Surrogate-model predictions

formula	method	remark	work of separation [J/m²]
Pm-3m NdHg(110) on Fm-3m NaCl(110)	estimated r2SCAN+rVV10	this method failed a lab check: work of separation	0.92
Fd-3m TiW(110) [bcc (110)] on Pm-3m VIr3(110)	estimated r2SCAN+rVV10	-	5.76
F-43m GaSb(110) on Fm-3m SrCl2(111)	estimated r2SCAN+rVV10	-	0.25
Ca(001) on a NbO(110) substrate	estimated r2SCAN+rVV10	this method has passed no lab check, and failed one on pairs that react	2.02
RbErO₂(0001) [R3̄m] deposited on SnSe₂(0001) [P3̄m1]	estimated r2SCAN+rVV10	-	0.44
Pt(001) on a BaF₂(111) substrate	estimated r2SCAN+rVV10	this method failed a lab check: a work of adhesion's change between two substrates	0.61
Pm-3m CuAu3(110) on Fm-3m Co2MnGa(110)	estimated r2SCAN+rVV10	-	3.22
Cu₃TaTe₄(100) [P4̄3m] deposited on BaTiO₃(100) [P4mm]	estimated r2SCAN+rVV10	-	0.8
Au(111) [Fm3̄m] deposited on Y₂Ti₂O₇(100) [Fd3̄m]	estimated r2SCAN+rVV10	this method failed a lab check: work of separation	0.68
P63/mmc NbSe2(0001) on Fm-3m Tl2PtCl6(111)	estimated r2SCAN+rVV10	this method failed a lab check: work of separation	0.32
P42/mnm TaO2(100) on P6/mmm HfB2(0001)	estimated r2SCAN+rVV10	-	3.34
SrGa₄O₇(100) [C2/c] deposited on TlF₃(010) [Pnma]	estimated r2SCAN+rVV10	-	1.12
Sr₂Nb₂O₇(010) [Cmc2₁] deposited on KZnF₃(110) [Pm3̄m]	estimated r2SCAN+rVV10	-	0.81
Pnnm RuSb2(110) on Pnma LaScO3(100)	estimated r2SCAN+rVV10	-	0.68
CrO₂(110) [P4₂/mnm] deposited on CaMg₂N₂(101̄1) [P3̄m1]	estimated r2SCAN+rVV10	this method failed a lab check: work of separation	1.55
YIr₂(110) [Fd3̄m] deposited on TiAl₃(101) [I4/mmm]	estimated r2SCAN+rVV10	-	4.27